A fitted model's guesses for possibly hypothetical materials (not calculations):

formula	method	remark	work of adhesion [J m-2]
bilayer Bi2S3	ML-r2SCAN+rVV10	this method failed a lab check	0.271
bilayer SbS2	ML-r2SCAN+rVV10	this method failed a lab check	0.318
MgFe2Se4 homobilayer	ML-r2SCAN+rVV10	this method failed a lab check	0.318
bilayer AcTe2Se	ML-r2SCAN+rVV10	this method failed a lab check	0.361